Estimated by a model fitted to DFT

Ge, tellurium-phosphorus pair (TeGe–PGe) by ML-HSE -> E_b for (P_Ge–Te_Ge)[2+] from P_Ge[+] + Te_Ge[2+] + e⁻ (positive if bound) -0.26 eV
GaN, oxygen-zinc pair (O_i–Zn_Ga) by ML-estimated HSE -> E_b for neutral defects (positive if bound) 1.07 eV
monoclinic InGaZnO4 (space group #10), strontium-aluminum pair (SrGa–AlIn), alloy with ordered site occupancy by ML-HSE -> E_b for (Al_In–Sr_Ga)[+] from Al_In[0] + Sr_Ga[+] (positive if bound) 0.58 eV
hexagonal La2O3 (space group P-3m1), Be on La's site next to Zn on La's site by estimated HSE -> E_b for (Be_La–Zn_La)[4-] from Be_La[-] + Zn_La[3-] (positive if bound) 0.21 eV
h-BN (space group #194), copper-vacancy pair (Cu_i–Vac_B) by ML-predicted HSE -> E_b for (Vac_B–Cu_i)[-] from Vac_B[2-] + Cu_i[+] (positive if bound) 5.94 eV
rutile GeO2, vacancy-cadmium pair (VO–CdGe) by ML-predicted HSE -> E_b for (Cd_Ge–Vac_O)[0] from Cd_Ge[2-] + Vac_O[2+] (positive if bound) 2.41 eV
3C-SiC, vacancy-fluorine pair (VSi–FSi) by ML-HSE -> E_b for (F_Si–Vac_Si)[2+] from F_Si[2+] + Vac_Si[0] (positive if bound) 1.85 eV
rhombohedral LaAlO3 (space group R-3c), Na on Al's site next to interstitial Be by ML-estimated HSE -> E_b for E_F at the VBM (positive if bound) -0.07 eV